A fitted model's guesses for known or invented materials:

Crystal, Space group, Theory, Bulk elastic modulus [GPa]
LaZrZn₂, "P4/mmm, #123", ML-r2SCAN+rVV10, 77